# Estimates from a network trained on simulations for materials that may not exist (not simulated directly)

We ran ML-HSE06 on Al2SSn(001) surface (I-42d) (from the bulk band edges) and found that its electron affinity χ is 4.06 eV.
When Y3Th15Mo2Au5 (P4mm) is calculated with ML-r²SCAN, the figure of merit ρ0λ is 21.2 ×10⁻¹⁶ Ω m².
When SiC2N4(100) [Pn-3m] with an Ag2SiS3(001) [P21/c] overlayer is calculated with ML-r2SCAN+rVV10, the interfacial dipole is -1.55 eV.
We ran ML-r²SCAN on Cr3Rh4Y (I4/mmm) and found that its Pugh's ratio B/G is 2.17.
When a Sr substitutional on Ag in AgIn3P2Se2 (P-4m2) (in the growth regime where the defect forms most readily) is calculated with ML-r2SCAN+rVV10 with HSE06 band edges (remark: further charges may be stable), the charge-state 0 formation energy (EF at the VB maximum) is 1.55 eV.
When O5Pb2Ti (Aea2) is calculated with ML-r2SCAN+rVV10 shifted to the HSE06 gap, the n∞ is 2.42.
When AgPdF5 (C2/m) is calculated with ML-r2SCAN+U shifted to the HSE06 gap, the RI at 589 nm is 2.98.
When ZrO2(11-1) [P21/c] with a BaTiO3(110) [P4mm] overlayer is calculated with ML-r2SCAN+rVV10, the interfacial dipole is -0.89 eV.
When CuGe2Pd7 (I4/mmm) is calculated with ML-r²SCAN, the universal anisotropy is 0.63.
When Ag2BaF8Sn (P2/m) is calculated with ML-r²SCAN, the energy of cohesion is 4.05 eV/atom.
When P6YZr5 (C2/m) is calculated with ML-r²SCAN, the volume-normalised absorption cross-section of a small spherical particle in water over 700–1350 nm is 11.5 μm²/μm³.
We ran ML-r2SCAN+rVV10 on Mg(0001)/MoSi2(101) (molybdenum disilicide type) (remark: this method failed a lab check) and found that its Young contact angle θY is 0 deg.
We ran ML-r²SCAN on Ir5Li3O2Ti6 (P3m1) and found that its largest intraband plasma frequency is 2.88 eV.
We ran ML-r2SCAN+U and HSE06 on Mo13O33 (P1) and found that its absolute infrared intensity of the most intense band is 6284 km/mol.
When CrF6Sr2 (P-3m1) is calculated with ML-r²SCAN, the mean-field ordering temperature is 22.1 K.
We ran ML-r²SCAN on InMnNi2 (I-4m2) and found that its solar-weighted absorptance of an optically thick sample is 40.3 %.
We ran ML-r²SCAN on Sc4AsP3 (Cmmm) and found that its R at λ = 650 nm is 42.1 %.
We ran ML-r²SCAN on U5Te9Mo6W4 (I4/mmm) and found that its plasma frequency along the direction where it is lowest is 0.57 eV.
When Rb2UGeO6 (P42/m) is calculated with ML-HSE06, the estimated smallest same-k valence-to-conduction gap with SOC is 4.05 eV.
We ran ML-r2SCAN+U on AlF10GaSr2 (P-1) and found that its phonon free energy Fph(50 K) is 55.2 meV per atom.
When NS2Sc3 (Immm) is calculated with ML-r²SCAN, the luminous transmittance of a 10 nm thick film is 76.0 %.
When Co3Mg2O8Sr (R3m) is calculated with ML-r2SCAN+U and HSE06, the maximum longitudinal piezoelectric stress coefficient is 0.39 C/m².
We ran ML-HSE06 on N on Ga's site in ScGa7N8 (Cm) (remark: further charges may be stable) and found that its (+/0) donor level below the conduction band is 1.51 eV.
We ran ML-r²SCAN on Cr5Sc4Zn2 (P2/m) and found that its imaginary part of the dielectric constant due to interband transitions at 0.75 eV is 39.4.